ML estimates (not calculations):

ML-r2SCAN+rVV10 predicts that the Bi(0001)/HfS<sub>2</sub> monolayer contact has an ideal work of separation (unrelaxed) of 0.29 J m⁻².

ML-DFT (r2SCAN) gives CaCuP14 in Pnma a CBM effective mass of 1.36 m₀.

ML-r2SCAN+rVV10 gives a-Si<sub>0.62</sub>Al<sub>0.38</sub>O<sub>1.362</sub>N<sub>0.299</sub> (remark: a learned potential made the glass) a formation energy relative to the pure elements of -2.64 eV atom⁻¹.

ML-DFT (PBEsol) predicts that CdHg<sub>2</sub>O<sub>3</sub>Sr<sub>3</sub> in Cmcm, no. 63 has an estimated band gap of 0.00 eV.